Neural-network predictions for possibly hypothetical materials

Compound & Functional & Remark & Result \\
\hline
interface of InSb$_{0.125}$As$_{0.875}$ with AlSb on InSb(001) & ML-HSE06+SOC & this method failed a lab check & valence band offset of InAs$_{0.875}$Sb$_{0.125}$ with respect to AlSb 0.1 eV \\
Ge0.9375Sn0.0625/Zn0.0625Mg0.9375S on Si0.5Ge0.5(001) & ML-HSE06+SOC & this method failed a lab check & valence band offset of Ge$_{0.9375}$Sn$_{0.0625}$ with respect to Zn$_{0.0625}$Mg$_{0.9375}$S 2.5 eV \\
interface of In$_{0.9375}$Al$_{0.0625}$As$_{0.875}$Sb$_{0.125}$ with GaSb on InAs$_{0.9375}$P$_{0.0625}$(110) & ML-HSE06+SOC & this method failed a lab check & valence band offset of In$_{0.9375}$Al$_{0.0625}$As$_{0.875}$Sb$_{0.125}$ with respect to GaSb -0.5 eV \\
interface of In$_{0.3125}$Ga$_{0.6875}$As$_{0.6875}$P$_{0.3125}$ with GaSb$_{0.0625}$As$_{0.9375}$ on GaAs(001) & ML-HSE06+SOC & this method failed a lab check & valence band offset of In$_{0.3125}$Ga$_{0.6875}$As$_{0.6875}$P$_{0.3125}$ with respect to GaAs$_{0.9375}$Sb$_{0.0625}$ -0.2 eV \\
interface of AlP$_{0.1875}$As$_{0.8125}$ with MgSe$_{0.0625}$S$_{0.9375}$ on Zn$_{0.875}$Cd$_{0.125}$Se(001) & ML-HSE06+SOC & this method failed a lab check & valence band offset of AlAs$_{0.8125}$P$_{0.1875}$ with respect to MgS$_{0.9375}$Se$_{0.0625}$ 2.1 eV \\
interface of GaSb with GaSb$_{0.6875}$As$_{0.3125}$ on InP(110) & ML-HSE06+SOC & this method failed a lab check & valence band offset of GaSb with respect to GaAs$_{0.3125}$Sb$_{0.6875}$ 0.3 eV \\
interface of AlP$_{0.625}$As$_{0.375}$ with In$_{0.9375}$Ga$_{0.0625}$As$_{0.3125}$P$_{0.6875}$ on GaAs(001) & ML-HSE06+SOC & this method failed a lab check & valence band offset of AlAs$_{0.375}$P$_{0.625}$ with respect to In$_{0.9375}$Ga$_{0.0625}$As$_{0.3125}$P$_{0.6875}$ -0.7 eV \\
Al0.4375Ga0.5625Sb/AlSb on In0.25Al0.75Sb(001) & ML-HSE06+SOC & this method failed a lab check & valence band offset of Al$_{0.4375}$Ga$_{0.5625}$Sb with respect to AlSb 0.3 eV \\
interface of Al$_{0.6875}$In$_{0.3125}$P with GaSb$_{0.125}$As$_{0.875}$ on GaAs(001) & ML-HSE06+SOC & this method failed a lab check & valence band offset of In$_{0.3125}$Al$_{0.6875}$P with respect to GaAs$_{0.875}$Sb$_{0.125}$ -1.0 eV \\
interface of MgS$_{0.25}$Se$_{0.625}$Te$_{0.125}$ with Ga$_{0.5}$Al$_{0.5}$As on GaP$_{0.5625}$Sb$_{0.4375}$(001) & ML-HSE06+SOC & this method failed a lab check & valence band offset of MgS$_{0.25}$Se$_{0.625}$Te$_{0.125}$ with respect to Al$_{0.5}$Ga$_{0.5}$As -1.2 eV \\
interface of Ga$_{0.875}$In$_{0.125}$P with Ga$_{0.5}$In$_{0.5}$P on GaP(110) & ML-HSE06+SOC & this method failed a lab check & valence band offset of In$_{0.125}$Ga$_{0.875}$P with respect to In$_{0.5}$Ga$_{0.5}$P -0.2 eV \\
interface of Mg$_{0.75}$Zn$_{0.25}$Se with InP on InP(110) & ML-HSE06+SOC & this method failed a lab check & valence band offset of Zn$_{0.25}$Mg$_{0.75}$Se with respect to InP -1.2 eV \\
interface of ZnSe with Ga$_{0.875}$Al$_{0.125}$Sb on InAs(001) & ML-HSE06+SOC & this method failed a lab check & valence band offset of ZnSe with respect to Al$_{0.125}$Ga$_{0.875}$Sb -1.2 eV \\
InAs/In0.25Al0.375Ga0.375As on CdSe(001) & ML-HSE06+SOC & this method failed a lab check & valence band offset of InAs with respect to In$_{0.25}$Al$_{0.375}$Ga$_{0.375}$As 0.0 eV \\
In0.5Ga0.5Sb/In0.1875Al0.8125P on GaAs(001) & ML-HSE06+SOC & this method failed a lab check & valence band offset of In$_{0.5}$Ga$_{0.5}$Sb with respect to In$_{0.1875}$Al$_{0.8125}$P 2.1 eV \\
interface of InAs with Cd$_{0.875}$Hg$_{0.125}$S on GaSb(001) & ML-HSE06+SOC & this method failed a lab check & valence band offset of InAs with respect to Hg$_{0.125}$Cd$_{0.875}$S 1.0 eV \\
interface of In$_{0.375}$Ga$_{0.625}$As$_{0.4375}$P$_{0.5625}$ with In$_{0.3125}$Al$_{0.125}$Ga$_{0.5625}$As on AlAs$_{0.75}$Sb$_{0.25}$(001) & ML-HSE06+SOC & this method failed a lab check & valence band offset of In$_{0.375}$Ga$_{0.625}$As$_{0.4375}$P$_{0.5625}$ with respect to In$_{0.3125}$Al$_{0.125}$Ga$_{0.5625}$As -0.1 eV \\
Al0.0625Ga0.9375Sb/In0.5625Ga0.4375Sb on InP(001) & ML-HSE06+SOC & this method failed a lab check & valence band offset of Al$_{0.0625}$Ga$_{0.9375}$Sb with respect to In$_{0.5625}$Ga$_{0.4375}$Sb -0.2 eV \\
interface of InAs with Ga$_{0.8125}$In$_{0.1875}$As on GaAs(110) & ML-HSE06+SOC & this method failed a lab check & valence band offset of InAs with respect to In$_{0.1875}$Ga$_{0.8125}$As 0.3 eV \\
interface of Ga$_{0.8125}$In$_{0.1875}$Sb with In$_{0.1875}$Al$_{0.5}$Ga$_{0.3125}$N on GaN(0001) & ML-HSE06+SOC & this method failed a lab check & valence band offset of In$_{0.1875}$Ga$_{0.8125}$Sb with respect to In$_{0.1875}$Al$_{0.5}$Ga$_{0.3125}$N 2.2 eV \\
interface of InAs with In$_{0.1875}$Al$_{0.8125}$As$_{0.6875}$Sb$_{0.3125}$ on In$_{0.875}$Al$_{0.125}$As(001) & ML-HSE06+SOC & this method failed a lab check & valence band offset of InAs with respect to In$_{0.1875}$Al$_{0.8125}$As$_{0.6875}$Sb$_{0.3125}$ 0.0 eV \\
interface of Ga$_{0.75}$Al$_{0.25}$N with In$_{0.25}$Al$_{0.625}$Ga$_{0.125}$N on AlN(0001) & ML-HSE06+SOC & this method failed a lab check & valence band offset of Al$_{0.25}$Ga$_{0.75}$N with respect to In$_{0.25}$Al$_{0.625}$Ga$_{0.125}$N -0.1 eV \\
GaAs0.4375Sb0.5625/In0.1875Al0.0625Ga0.75As on AlAs0.625P0.375(001) & ML-HSE06+SOC & this method failed a lab check & valence band offset of GaAs$_{0.4375}$Sb$_{0.5625}$ with respect to In$_{0.1875}$Al$_{0.0625}$Ga$_{0.75}$As 0.7 eV \\
interface of Hg$_{0.125}$Cd$_{0.875}$S$_{0.625}$Se$_{0.375}$ with Hg$_{0.1875}$Cd$_{0.6875}$Mg$_{0.125}$S$_{0.875}$Se$_{0.125}$ on MgSe(110) & ML-HSE06+SOC & this method failed a lab check & valence band offset of Hg$_{0.125}$Cd$_{0.875}$S$_{0.625}$Se$_{0.375}$ with respect to Hg$_{0.1875}$Cd$_{0.6875}$Mg$_{0.125}$S$_{0.875}$Se$_{0.125}$ 0.2 eV \\